# ML estimates for materials that may not exist (not first-principles results)

ML-DFT-r2SCAN gives Ca3Hf5IrOs4Pd3 (P4/mmm) a real part of the dielectric function at 633 nm of -1.8.

ML-DFT-r2SCAN gives Y2Pd3Sr5 (#72) a real part of the dielectric function at 633 nm of -6.5.

ML-DFT-r2SCAN gives Zr2Co2Pd (#127) a real part of the dielectric function at 633 nm of 1.6.

ML-DFT-r2SCAN predicts that Ce4GePd4Rh8 (#174) has a real part of the dielectric function at 633 nm of 1.4.

ML-DFT-r2SCAN gives Al2AgPd3Au3 (#12) a real part of the dielectric function at 633 nm of -8.6.

ML-DFT-r2SCAN predicts that ReB (#109) has a real part of the dielectric function at 633 nm of 7.9.

ML-DFT-r2SCAN gives Y6Ag3Pd2Au (#99) a real part of the dielectric function at 633 nm of -4.1.

ML-DFT-r2SCAN predicts that Ba15Cr6InIr6Pd6 (#139) has a real part of the dielectric function at 633 nm of 2.6.

ML-DFT-r2SCAN predicts that MnTa2Ru (#71) has a real part of the dielectric function at 633 nm of 13.7.

ML-DFT-r2SCAN gives Sr2MgPt2Zn (#72) a real part of the dielectric function at 633 nm of -7.0.

ML-DFT-r2SCAN predicts that Ti2Cr7NO (#6) has a real part of the dielectric function at 633 nm of 7.1.

ML-DFT-r2SCAN predicts that NbGe (#186) has a real part of the dielectric function at 633 nm of 5.2.